Machine-learning estimates, not calculations

1. cubic BAs, F at a site normally held by As as a nearest neighbour of I at a site normally held by As: ML-predicted HSE06 binding energy for all-neutral constituents 2.16 eV
2. HfZrO4 (space group Pc), complex of W in place of one Hf atom and a Zn_Zr substitution, an ordered alloy: ML-predicted HSE06 binding energy (positive if they attract) (W_Hf(+2) + Zn_Zr(-1) → W_Hf–Zn_Zr(+1)) 0.74 eV
3. zinc-blende GaSb (space group F-43m), first-neighbour pair formed by In substituting for Ga and the Be interstitial: ML-estimated HSE06 binding energy (positive if they attract) (between neutral defects) 0.11 eV
4. HfO2 (space group Pca21), nearest-neighbour configuration of one Ti atom in place of a host Hf atom and the P_Hf substitutional defect: ML-predicted HSE06 binding energy with pair and constituents neutral 1.18 eV
5. β-Ga2O3, Mo on Ga's site next to interstitial Li: ML-HSE06 defect-pair binding energy for Mo_Ga(+3) + Li_i(+1) → Mo_Ga–Li_i(+4) -1.01 eV
6. silicon, interstitial Be paired with an O_i interstitial: ML-HSE06 binding energy (positive if they attract) (between neutral defects) 0.74 eV
7. 4H-SiC (space group P63mc), O_C-Cl_i pair: ML-predicted HSE06 defect-pair binding energy for O_C(+2) + Cl_i(+1) → O_C–Cl_i(+3) -0.64 eV
8. β-Si3N4, complex of substitutional Re on the Si site and Li occupying one Si site at nearest-neighbour separation: surrogate HSE06 Fermi-level-dependent binding energy at mid-gap 2.19 eV
9. rutile SnO2, complex of C substituting for O and W substituting for Sn: estimated HSE06 binding energy (positive if they attract) (C_O(+2) + W_Sn(+2) → C_O–W_Sn(+4)) -0.78 eV
10. hexagonal La2O3, one Li atom in an interstitial position adjacent to Cl substituting for O: ML-predicted HSE06 neutral binding energy 0.35 eV
11. bulk hexagonal BN, interstitial Be next to interstitial F: ML-predicted HSE06 Fermi-level-dependent binding energy at the conduction band's bottom 0.76 eV
12. zinc-blende GaAs (space group F-43m), complex of Fe on the Ga sublattice and an interstitial C atom at nearest-neighbour separation: ML-estimated HSE06 energy released by the reaction Fe_Ga(-1) + C_i(0) → Fe_Ga–C_i(-1) 0.62 eV